Machine-learning estimates, not calculations

wurtzite GaN, nearest-neighbour configuration of Zn on the Ga sublattice and the Cd-on-Ga substitution; ML-estimated HSE06 (remark: shallow levels aren't counted); transition level below conduction band (-1/-2) 1.97 eV
4H-SiC, 1NN complex of Be substituting for Si with Ge on the C sublattice; ML-estimated HSE06 (remark: shallow levels aren't counted); distance of the +2/+1 level below the conduction band 2.92 eV
α-quartz SiO2, nearest-neighbour configuration of one Li atom in an interstitial position and an extra Na atom between lattice sites; surrogate HSE06 (remark: shallow levels aren't counted); depth of the +2/0 level below the CBM 2.66 eV
zinc-blende SiGe, Ru occupying one Ge site as a nearest neighbour of the O-on-Si substitution, an ordered alloy; ML-estimated HSE06 (remark: shallow levels aren't counted); charge transition level (+1/0) below the conduction band minimum 0.77 eV
zinc-blende GaAs in F-43m, substitutional N on the As site and one Na atom in an interstitial position on neighbouring sites; estimated HSE06 (remark: shallow levels aren't counted); E_C − ε(+1/-1) 0.13 eV
diamond cubic Si in Fd-3m, extra, interstitial Co atom next to interstitial H; ML-estimated HSE06 (remark: shallow levels aren't counted); ε(+2/0) measured down from the conduction band edge 1.08 eV
beta-Ga2O3 in C2/m, Fe at a site normally held by Ga paired with one Y atom in place of a host Ga atom at nearest-neighbour distance; surrogate HSE06 (remark: shallow levels aren't counted); ε(+1/0) measured down from the conduction band edge 3.4 eV
Hf0.5Zr0.5O2 in hafnia's polar orthorhombic form, with Hf and Zr in alternate (001) planes, V_Hf defect as a nearest neighbour of the N_O substitutional defect; ML-estimated HSE06 (remark: shallow levels aren't counted); -2/-3 level below the conduction band minimum 2.67 eV
monoclinic HfO2 in P21/c, Mn_Hf-Cu_i complex; ML-estimated HSE06 (remark: shallow levels aren't counted); ε(+1/0) measured down from the conduction band edge 3.56 eV
hexagonal La2O3, complex of Mg on the La site and Ti substituting for La; ML-HSE06 (remark: shallow levels aren't counted); charge transition level (+2/0) below the conduction band minimum 4.55 eV
cubic Sc2O3 in Ia-3, Ca on Sc's site next to interstitial Ni; ML-estimated HSE06 (remark: shallow levels aren't counted); energy of the +2/+1 transition below the conduction band bottom 4.58 eV
tetragonal SrTiO3, Si_Sr-Si_Sr complex; ML-HSE06 (remark: shallow levels aren't counted); distance of the +4/+2 level below the conduction band 0.46 eV
alpha-Al2O3 in R-3c, Li_Al-C_i pair; estimated HSE06 (remark: shallow levels aren't counted); ε(+2/0) measured down from the conduction band edge 5.17 eV
rock-salt MgO, Cd substituting for Mg beside As substituting for Mg; ML-estimated HSE06 (remark: shallow levels aren't counted); -1/-2 level below the conduction band minimum 0.28 eV
cubic diamond (C), oxygen atom occupying a carbon site beside indium substituting for carbon; surrogate HSE06 (remark: shallow levels aren't counted); distance of the -1/-2 level below the conduction band 0.47 eV
wurtzite AlN, complex of lithium on the aluminum site and niobium replacing an aluminum atom; ML-predicted HSE06 (remark: shallow levels aren't counted); E_C − ε(+2/+1) 5.41 eV